ML-r2SCAN meta-GGA predicts that cubic KZr₃FePt₂Au [Pm-3m, cubic] has a rms Fermi velocity of 3.9 ×10⁵ m/s.

ML-r2SCAN meta-GGA predicts that rhombohedral CaSb₂N₄ [R3, rhombohedral] has a strongest infrared line's intensity of 2444 km/mol.

ML-r2SCAN meta-GGA gives ScRh6Au6 [Immm] an absorption of a small sphere in water (700 to 1350 nm) of 3.4 μm²/μm³.

ML-r2SCAN meta-GGA gives AlIr3Ga2 [P4/mmm] a mean interband ε2 from 800 to 2500 nm of 24.